Estimates for ideal, clean interfaces

- WN (10-10) [P-6m2] grown on TlF (100) [Pbcm]: surrogate r2SCAN+rVV10 (remark: this method failed a lab check: work of separation) work of separation 0.5 J/m²
- Fm-3m Ir(111) on Pm-3m MgPd(111): surrogate r2SCAN+rVV10 work of separation 3.5 J/m²
- PrOI (001) [P4/nmm] grown on Cu2CdSnTe4 (001) [I-42m]: surrogate r2SCAN+rVV10 work of separation 0.2 J/m²
- TiTe2 (0001) [P-3m1] grown on HfH2 (101) [I4/mmm]: surrogate r2SCAN+rVV10 work of separation 0.8 J/m²